Machine-learning estimates, not calculations

We ran surrogate HSE06 on a Ga_In substitution paired with strontium replacing an indium atom in bixbyite In2O3 and found that its fixed-charge binding energy (q = -1) is 0.18 eV.

When the P_Ge-S_Ge complex in germanium is calculated with ML-HSE06, the pair binding energy for a Fermi level at mid-gap is 0.84 eV.

We ran estimated HSE06 on an extra N atom between lattice sites paired with F occupying one Ca site at nearest-neighbour distance in CaF2 (Fm-3m) and found that its reaction energy gain for F_Ca(+1) + N_i(0) → F_Ca–N_i(+1) is 2.21 eV.

When a nearest-neighbor pair of a Sc_Al substitution and Mg in place of one Al atom in theta-Al2O3 is calculated with ML-HSE06, the binding energy with pair and constituents neutral is 0.21 eV.

We ran estimated HSE06 on Zr on the Si sublattice adjacent to an extra H atom between lattice sites in diamond cubic Si (Fd-3m) and found that its defect-pair binding energy for Zr_Si(0) + H_i(-1) → Zr_Si–H_i(-1) is 0.61 eV.

When substitutional Sc on the Sn sublattice beside In in place of one Sn atom in litharge-type SnO is calculated with ML-HSE06, the fixed-charge binding energy for In_Sn(-1) + Sc_Sn(+1) → In_Sn–Sc_Sn(0) is 0.26 eV.

When the O_Se-Zn_W complex in 2H-WSe2 (P63/mmc) is calculated with surrogate HSE06, the energy lowering upon pairing, O_Se(0) + Zn_W(-1) → O_Se–Zn_W(-1) is 0.39 eV.

When Hf on Ga's site next to Li on Ga's site in wurtzite GaN is calculated with ML-HSE06, the complex binding energy for total charge +1 is 0.29 eV.

We ran estimated HSE06 on a complex of yttrium at a zinc site and a H_i interstitial in zinc-blende ZnS and found that its binding energy for Y_Zn(+1) + H_i(+1) → Y_Zn–H_i(+2) is -0.18 eV.

We ran ML-predicted HSE06 on the Si_As-Sr_Ga pair in zinc-blende GaAs and found that its energy gain upon Si_As(-1) + Sr_Ga(0) → Si_As–Sr_Ga(-1) is 0.19 eV.

When niobium at a hafnium site paired with a manganese atom at an interstitial site in monoclinic HfO2 is calculated with ML-HSE06, the binding energy of the complex formed via Nb_Hf(+1) + Mn_i(+1) → Nb_Hf–Mn_i(+2) is 0.07 eV.

We ran ML-predicted HSE06 on the W_Ga substitutional defect adjacent to P on the Sb sublattice in zinc-blende GaSb (F-43m) and found that its binding energy (attraction positive) for P_Sb(0) + W_Ga(-1) → P_Sb–W_Ga(-1) is 0.27 eV.

We ran ML-HSE06 on a Cl interstitial paired with interstitial Na in rock-salt MgO and found that its complex binding energy, Cl_i(0) + Na_i(+1) → Cl_i–Na_i(+1) is 0.22 eV.

We ran surrogate HSE06 on the Ge-on-Si substitution in the first coordination shell of Fe at an interstitial site in low quartz (SiO2) and found that its binding energy (positive if they attract) (between neutral defects) is 0.49 eV.

We ran estimated HSE06 on the Fe_Ge-V_Ge pair in rutile GeO2 and found that its pair binding energy (Fe_Ge(+2) + v_Ge(0) → Fe_Ge–v_Ge(+2)) is 0.99 eV.

We ran ML-HSE06 on B on Si's site next to Ca on Si's site in β-Si3N4 (P63/m) and found that its energy gain upon B_Si(-1) + Ca_Si(-1) → B_Si–Ca_Si(-2) is 0.4 eV.

We ran ML-predicted HSE06 on Mn at an interstitial site adjacent to Hf at an interstitial site in HfZrO4 (Pc) (an ordered alloy) and found that its binding energy (positive if they attract) (Hf_i(+4) + Mn_i(+3) → Hf_i–Mn_i(+7)) is -1.13 eV.

We ran estimated HSE06 on the P_Si-Co_i complex in 4H-SiC and found that its binding energy (positive if they attract) (P_Si(+1) + Co_i(+1) → P_Si–Co_i(+2)) is -0.53 eV.

When Fe at an interstitial site in the first coordination shell of one Cl atom in place of a host O atom in β-Ga2O3 (C2/m) is calculated with ML-estimated HSE06, the binding energy (positive if they attract) (Fermi level at mid-gap) is -0.53 eV.

We ran surrogate HSE06 on an interstitial Co atom directly beside one Na atom in place of a host Cu atom in cuprite Cu2O and found that its binding energy (positive if they attract) (Na_Cu(0) + Co_i(-1) → Na_Cu–Co_i(-1)) is 0.19 eV.

When substitutional C on the P sublattice paired with interstitial Fe in zinc-blende InP is calculated with ML-HSE06, the binding energy for C_P(-1) + Fe_i(+2) → C_P–Fe_i(+1) is 1.14 eV.

When Be at a Si site next to F on the Si site in zinc-blende SiGe (F-43m) (an ordered alloy) is calculated with estimated HSE06, the binding energy (attraction positive) for Be_Si(-2) + F_Si(+3) → Be_Si–F_Si(+1) is 1.71 eV.

We ran ML-HSE06 on a complex of a single Zr atom replacing Zn and a single H interstitial at nearest-neighbour separation in wurtzite ZnO and found that its association energy for Zr_Zn(+2) + H_i(+1) → Zr_Zn–H_i(+3) is -0.9 eV.

We ran surrogate HSE06 on a single Si vacancy with Ga substituting for Hf as its nearest neighbour in hafnon, HfSiO4 and found that its binding energy (attraction positive) for Ga_Hf(-1) + v_Si(-1) → Ga_Hf–v_Si(-2) is 0.26 eV.

We ran ML-predicted HSE06 on the Sn_Zr-W_Zr complex in monoclinic ZrO2 and found that its defect-pair binding energy for Sn_Zr(-2) + W_Zr(-1) → Sn_Zr–W_Zr(-3) is -0.25 eV.

When P on C's site next to interstitial Ni in cubic diamond (C) is calculated with ML-predicted HSE06, the pair binding energy at total charge +1 is 0.06 eV.

When a single Zr atom replacing Al as a nearest neighbour of the Zn-on-Al substitution in wurtzite AlN is calculated with surrogate HSE06, the neutral-state association energy is 4.36 eV.

When a nearest-neighbor pair of a Na atom occupying a Sr site and Cl replacing an O atom in tetragonal SrTiO3 (I4/mcm) is calculated with ML-HSE06, the binding energy of the pair in charge state 0 is 0.13 eV.

When silicon at a scandium site beside lithium replacing a scandium atom in bixbyite Sc2O3 is calculated with ML-predicted HSE06, the binding energy (positive if they attract) (Li_Sc(0) + Si_Sc(+1) → Li_Sc–Si_Sc(+1)) is 0.88 eV.

When the I_Te-Se_Te pair in zinc-blende CdTe is calculated with estimated HSE06, the binding energy evaluated at mid-gap is 0.06 eV.

We ran ML-predicted HSE06 on silver replacing an yttrium atom paired with a missing oxygen atom in cubic Y2O3 and found that its binding energy (positive if they attract) (Ag_Y(0) + v_O(+2) → Ag_Y–v_O(+2)) is 1.14 eV.

When a complex of a cadmium atom occupying a gallium site and chlorine in place of one arsenic atom in CuAu-I ordered InGaAs2 (an ordered alloy) is calculated with ML-HSE06, the binding energy for all-neutral constituents is 1.59 eV.